{"compound": "LaCu3Ni2Bi7", "space_group": "Fmm2", "method": "ML-DFT-r2SCAN", "fraction of daylight transmitted by a 10-nm-thick film [%]": 18.9}
{"compound": "tetragonal Sc3ReRu4", "space_group": "I4/mmm, no. 139", "method": "ML-DFT-r2SCAN", "fraction of daylight transmitted by a 10-nm-thick film [%]": 17.2}
{"compound": "orthorhombic AgGa2Al", "space_group": "Pmmm, no. 47", "method": "ML-DFT-r2SCAN", "fraction of daylight transmitted by a 10-nm-thick film [%]": 10.8}
{"compound": "tetragonal Y5Ga2Bi", "space_group": "I4/mcm, no. 140", "method": "ML-DFT-r2SCAN", "fraction of daylight transmitted by a 10-nm-thick film [%]": 36.8}
{"compound": "tetragonal Y2Ni3GaSn4", "space_group": "P-4m2, no. 115", "method": "ML-DFT-r2SCAN", "fraction of daylight transmitted by a 10-nm-thick film [%]": 24.9}
{"compound": "triclinic Sr8Sb35Rh5", "space_group": "P-1, no. 2", "method": "ML-r2SCAN+rVV10", "fraction of daylight transmitted by a 10-nm-thick film [%]": 19.1}
{"compound": "MgRhCu", "space_group": "P3m1", "method": "ML-DFT-r2SCAN", "fraction of daylight transmitted by a 10-nm-thick film [%]": 25.1}
{"compound": "monoclinic CsNi5", "space_group": "C2/c, no. 15", "method": "ML-r2SCAN+rVV10", "fraction of daylight transmitted by a 10-nm-thick film [%]": 30.9}